MoSnNbHf (space group P-6m2) was studied in ML-r2SCAN, where its absorption cross section per unit volume of a small sphere in water from 400 to 700 nm equals 10.7 μm²/μm³.
ordered Ca0.5Sr0.5Si (space group Amm2) was studied in ML-r2SCAN, where its Poisson coefficient equals 0.200.
Rb2SbMnO6 (space group R3) (for T = 300 K) was studied in ML-r²SCAN+U, where its phonon frequency below which 90% of the heat is carried equals 143 1/cm.
Al3YSbAs3O16 (space group C2/c) was studied in ML-r²SCAN+U, where its RI at 589 nm equals 1.96.
Within ML-r2SCAN, PdMn3 (space group P-4m2) is found to have a magnitude of the spin polarisation of the Fermi-level density of states of 0.7 %.
Within ML-r2SCAN, IrNi3 (space group Pnma) is found to have a modulus of hydrostatic compression of 247 GPa.
Within ML-r2SCAN, PrSi2B2Ru4 (space group P3m1) is found to have an optical reflectivity R at 633 nm of 49.5 %.
Within ML-r2SCAN, Nb2Ru3As2 (space group R3m) is found to have a m_e* in the ab plane of 0.42 mₑ.
Within ML-r²SCAN with HSE06 band edges, Ge on Ga's site in In3GaP4 (space group P-43m) (in the growth that favours it most) (remark: further charges may be stable) is found to have a defect formation energy ΔH_D,q (q = +1, E_F = E_V) of -0.73 eV.
monoclinic Ni5Ge3 (100) with a C49 zirconium disilicide (010) overlayer was studied in ML-r²SCAN+rVV10, where its contact potential difference (CPD) equals -0.71 eV.
HgLaKTe3 (space group Cmcm) was studied in ML-HSE06, where its predicted direct band gap with SOC equals 1.41 eV.
HfAgAs2S2 (space group Imm2) was studied in ML-r2SCAN (remark: probably metallic, and in good metals electrons carry most of the heat), where its κ_min equals 0.639 W/mK.
PtMgCe (space group P-62m) was studied in ML-r2SCAN, where its root-mean-square Fermi velocity equals 2.44 ×10⁵ m/s.
Within ML-r2SCAN, Si4As3Pt9Au6 (space group P-3m1) is found to have a resistivity–mean free path product along the best axis of 14.9 ×10⁻¹⁶ Ω m².
K2NaCoF6 (space group Fm-3m) was studied in ML-r²SCAN+rVV10, where its volume dependence of the magnetic moment, ∂ln m/∂ln V equals 0.03.
Cr7RuLi24O28 (space group P1) was studied in ML-r2SCAN, where its E equals 138 GPa.